Properties predicted by machine learning

When amorphous Si48Al39Mg8La5 oxide is calculated with ML-HSE06 (remark: a learned potential made the glass), the estimated electronic band gap taking tail states into account is 5.58 eV.
We ran ML-r²SCAN+D3 on a-Te70Si18Ge12 (remark: a learned potential made the glass) and found that its estimated band gap (tail states excluded) is 1.10 eV.
When a-Si0.93Ti0.07O1.66N0.23 is calculated with ML-HSE06 (remark: a learned potential made the glass), the estimated electronic band gap taking tail states into account is 3.79 eV.
We ran ML-HSE06 on a-S60Se21Ge19 (remark: a learned potential made the glass) and found that its estimated band gap (tail states excluded) is 2.92 eV.
When a-MgO-Ta2O5 (molar ratio 87.6:12.4) is calculated with ML-HSE06 (remark: a learned potential made the glass), the estimated electronic band gap taking tail states into account is 4.86 eV.
When a-Si0.37Al0.32Y0.31O1.16N0.35 is calculated with ML-HSE06 (remark: a learned potential made the glass), the estimated electronic band gap taking tail states into account is 4.47 eV.
When a-Al2O3–Ta2O5–TiO2 (54.8 mol% Al2O3, 19.1 mol% Ta2O5, 26.1 mol% TiO2) is calculated with ML-r2SCAN (remark: a learned potential made the glass), the estimated electronic band gap taking tail states into account is 3.32 eV.
We ran ML-HSE06 on a-Se67Ge33 (remark: a learned potential made the glass) and found that its estimated band gap (tail states excluded) is 2.21 eV.
When a-Se69As15S13Si3 is calculated with ML-HSE06 (remark: a learned potential made the glass), the estimated band gap (tail states excluded) is 2.29 eV.
When a-Al2O3–SiO2–MgO (34.2 mol% Al2O3, 33.6 mol% SiO2, 32.2 mol% MgO) is calculated with ML-HSE06 (remark: a learned potential made the glass), the estimated electronic band gap taking tail states into account is 5.23 eV.
We ran ML-HSE06 on a-As53Te34Sb13 (remark: a learned potential made the glass) and found that its estimated band gap (tail states excluded) is 1.34 eV.
When a-Te69Sb19As12 is calculated with ML-HSE06 (remark: a learned potential made the glass), the estimated band gap (tail states excluded) is 1.13 eV.
When a-Si0.5Ta0.45Al0.05O1.83N0.25 is calculated with ML-r2SCAN (remark: a learned potential made the glass), the estimated electronic band gap taking tail states into account is 3.01 eV.
When amorphous Y59Ta26As15 oxide is calculated with ML-r2SCAN (remark: a learned potential made the glass), the estimated electronic band gap taking tail states into account is 3.92 eV.
When a-Si0.51Y0.49O1.36N0.26 is calculated with ML-HSE06 (remark: a learned potential made the glass), the estimated electronic band gap taking tail states into account is 4.73 eV.
When amorphous As10Ga8Ge9Sb39Te34 is calculated with ML-HSE06 (remark: a learned potential made the glass), the estimated band gap (tail states excluded) is 1.25 eV.
We ran ML-r²SCAN+D3 on a-Se53Ge32Al15 (remark: a learned potential made the glass) and found that its estimated band gap (tail states excluded) is 1.78 eV.
When amorphous As28Ge23Te49 is calculated with ML-HSE06 (remark: a learned potential made the glass), the estimated band gap (tail states excluded) is 1.35 eV.
When a-Te49Ga40Sb8S3 is calculated with ML-HSE06 (remark: a learned potential made the glass), the estimated band gap (tail states excluded) is 1.75 eV.
When a-Sb31As30S24Se15 is calculated with ML-r²SCAN+D3 (remark: a learned potential made the glass), the estimated band gap (tail states excluded) is 1.40 eV.
When a-Y2O3–SiO2 (52.7 mol% Y2O3, 47.3 mol% SiO2) is calculated with ML-r2SCAN (remark: a learned potential made the glass), the estimated electronic band gap taking tail states into account is 4.42 eV.
We ran ML-HSE06 on a-SiO2–Sc2O3 (76.5 mol% SiO2, 23.5 mol% Sc2O3) (remark: a learned potential made the glass) and found that its estimated electronic band gap taking tail states into account is 5.60 eV.
We ran ML-HSE06 on a-Te72Ge14Si14 (remark: a learned potential made the glass) and found that its estimated band gap (tail states excluded) is 1.40 eV.
When amorphous Si68Ta25Mg7 oxide is calculated with ML-HSE06 (remark: a learned potential made the glass), the estimated electronic band gap taking tail states into account is 5.01 eV.
When a-Si0.63La0.32Ti0.05O1.43N0.27 is calculated with ML-r2SCAN (remark: a learned potential made the glass), the estimated electronic band gap taking tail states into account is 2.98 eV.
We ran ML-HSE06 on amorphous Si75Al21Ti4 oxide (remark: a learned potential made the glass) and found that its estimated electronic band gap taking tail states into account is 4.93 eV.
When a-Se39Sb28S26Ga7 is calculated with ML-HSE06 (remark: a learned potential made the glass), the estimated band gap (tail states excluded) is 1.87 eV.
When a-S79Ga15Se6 is calculated with ML-r²SCAN+D3 (remark: a learned potential made the glass), the estimated band gap (tail states excluded) is 1.64 eV.
When a-Se79Sb12Si5Ga4 is calculated with ML-r²SCAN+D3 (remark: a learned potential made the glass), the estimated band gap (tail states excluded) is 1.30 eV.
We ran ML-HSE06 on TaSiYO<sub>x</sub>N<sub>y</sub> glass (Ta:Si:Y = 38:37:25, O:N = 77:23) (remark: a learned potential made the glass) and found that its estimated electronic band gap taking tail states into account is 3.86 eV.
We ran ML-r2SCAN on a-Si0.55Al0.36La0.09O0.98N0.53 (remark: a learned potential made the glass) and found that its estimated electronic band gap taking tail states into account is 3.26 eV.
When amorphous Ge22Mg25Ga11S33As9 is calculated with ML-r²SCAN+D3 (remark: a learned potential made the glass), the estimated band gap (tail states excluded) is 2.01 eV.